Calculated results with some random noise added

Formula; Symmetry; Case; Theory; Remark; Result
4H-SiC; -; N substituting for C adjacent to B on the Si sublattice; approximate HSE06; -; binding energy (attraction positive) for B_Si(-1) + N_C(+1) → B_Si–N_C(0) 1.18 eV
β-Ga2O3; -; single C atom replacing O directly beside substitutional N on the O site; approximate HSE06; -; ε(+1/-1) above the valence band maximum 3.12 eV
α-GaN; -; C_N substitution paired with an extra, interstitial H atom; approximate HSE06; the host may rearrange around C_N(+3); binding energy when E_F lies at the valence band's top 0.14 eV
monoclinic HfO2; P21/c; nearest-neighbor pair of Sc substituting for Hf and Nb replacing a Hf atom; approximate HSE06; -; (0/-1) level measured from the valence band maximum 4.15 eV
theta-Al2O3; C2/m; Mg on Al's site next to Si on Al's site; approximate HSE06; -; +1/0 charge-state transition energy above the VBM -0.38 eV